# Values estimated by a neural network for known or invented materials

## Au3GaSi (Cmcm), Au and Ga on each other's sites, charge: 0
ML-r2SCAN meta-GGA results
formation energy of a close antisite pair: 0.41 eV